compound & symmetry & case & method & defect formation energy [eV] \\
\hline
Cr$_3$Al$_2$C & #213 & neutral point defect V$_{\mathrm{Cr}}$, at the Cr-rich extreme & ML-DFT-r2SCAN & 1.62 \\
Sb6SiS4 & Cmcm & neutral S vacancy, S-rich & ML-DFT-r2SCAN & 1.37 \\
Bi14WO24 & I4/m & neutral O vacancy, O-rich & ML-DFT-r2SCAN & 2.97 \\
Ag$_2$MnTi$_2$S$_6$ & #162 & neutral point defect V$_{\mathrm{Ti}}$, at the Ti-rich extreme & ML-DFT-r2SCAN & 5.33 \\
C$_{13}$H$_{17}$NOS & #2 & neutral point defect V$_{\mathrm{S}}$, at the S-rich extreme & ML-DFT-r2SCAN & 0.92 \\
Ag$_2$HgGeS$_4$ & #121 & neutral point defect V$_{\mathrm{Ag}}$, at the Ag-rich extreme & ML-DFT-r2SCAN & 0.65 \\
HgAu$_2$SnS$_4$ & #12 & neutral point defect V$_{\mathrm{S}}$, at the S-rich extreme & ML-DFT-r2SCAN & 1.37 \\
Ni9Si & P-1 & neutral Ni vacancy, Ni-rich & ML-DFT-r2SCAN & 1.14 \\
ErCrB$_4$ & #55 & neutral point defect V$_{\mathrm{B}}$, at the B-rich extreme & ML-DFT-r2SCAN & 3.26 \\
Zr2Ta3Si6Ge4 & Cmcm & neutral Si vacancy, Si-rich & ML-DFT-r2SCAN & 1.35 \\
Sc$_6$PSe$_3$ & #11 & neutral point defect V$_{\mathrm{Se}}$, at the Se-rich extreme & ML-DFT-r2SCAN & 4.25 \\
Fe2GaSi & P4/mmm & neutral Ga vacancy, Ga-rich & ML-DFT-r2SCAN & 0.89 \\
AgTiAsS$_2$ & #36 & neutral point defect V$_{\mathrm{S}}$, at the S-rich extreme & ML-DFT-r2SCAN & 1.59 \\
beta-HfB$_2$O$_5$ & - & neutral point defect V$_{\mathrm{O}}$, at the O-rich extreme & ML-DFT-r2SCAN & 6.48 \\
K$_3$H$_9$AlNb$_3$O$_{16}$ & #160 & neutral point defect V$_{\mathrm{O}}$, at the O-rich extreme & ML-DFT-r2SCAN & 2.78 \\
Ba$_2$Pt$_3$ & #164 & neutral point defect V$_{\mathrm{Pt}}$, at the Pt-rich extreme & ML-DFT-r2SCAN & 1.05 \\
LaMgY2Al & P4/nmm & neutral Y vacancy, Y-rich & ML-DFT-r2SCAN & 1.62 \\
Li8NiTl3O12 & P2 & neutral O vacancy, O-rich & ML-r2SCAN+rVV10 & 0.82 \\
H$_{19}$C$_{11}$NO$_4$ & #94 & neutral point defect V$_{\mathrm{C}}$, at the C-rich extreme & ML-DFT-r2SCAN & 0.41 \\
zinc selenogallate (ZnGa$_2$Se$_4$) & #227 & neutral point defect V$_{\mathrm{Se}}$, at the Se-rich extreme & ML-r2SCAN+rVV10 & 2.42 \\
Na$_4$GeS$_4$ & #62 & neutral point defect V$_{\mathrm{S}}$, at the S-rich extreme & ML-r2SCAN+rVV10 & 2.20 \\
InReSiSe2S & P-1 & neutral Se vacancy, Se-rich & ML-DFT-r2SCAN & 2.61 \\
CsHf$_2$Al$_3$N$_6$ & #4 & neutral point defect V$_{\mathrm{N}}$, at the N-rich extreme & ML-DFT-r2SCAN & 4.68 \\
W2AgB & P63/mmc & neutral Ag vacancy, Ag-rich & ML-DFT-PBEsol & 0.94 \\
Sr2MnTe3 & Pnma & neutral Mn vacancy, Mn-rich & ML-r2SCAN+rVV10 & 2.27 \\
CaPd3Si2 & P6/mmm & neutral Si vacancy, Si-rich & ML-DFT-r2SCAN & 0.60 \\
AlPd$_2$Ir$_2$ & #139 & neutral point defect V$_{\mathrm{Pd}}$, at the Pd-rich extreme & ML-DFT-r2SCAN & 1.29 \\
SrZnSi & P63mc & neutral Sr vacancy, Sr-rich & ML-DFT-r2SCAN & 2.95 \\
GaAl$_2$BN$_4$ & #7 & neutral point defect V$_{\mathrm{N}}$, at the N-rich extreme & ML-DFT-r2SCAN & 4.97 \\
CoTe6Pd & P4mm & neutral Te vacancy, Te-rich & ML-DFT-r2SCAN & 0.81 \\
Ca$_7$Mg$_3$ & #186 & neutral point defect V$_{\mathrm{Ca}}$, at the Ca-rich extreme & ML-DFT-r2SCAN & 0.98 \\